Formula & Space group & Functional & Spin splitting ΔCB [meV] \\
\hline
Ba2NiH4 & Pmmn & ML-r2SCAN + spin-orbit coupling & 0.0 \\
BiFrO8S2 & R-3 & ML-r2SCAN + spin-orbit coupling & 0.0 \\
C16H20N10O8Zn & P-1 & ML-r2SCAN + spin-orbit coupling & 0.0 \\
As4CaLa2Sr2 & C2/m & ML-r2SCAN + spin-orbit coupling & 0.0 \\
CsMgSe3Sm & Cmcm & ML-r2SCAN + spin-orbit coupling & 0.0 \\
Al5P3Te3 & Pmm2 & ML-r2SCAN + spin-orbit coupling & 0.1 \\
BaPbBr4 & C2 & ML-r2SCAN + spin-orbit coupling & 95.7 \\
Br12F2Sr7 & P-6 & ML-r2SCAN + spin-orbit coupling & 0.0 \\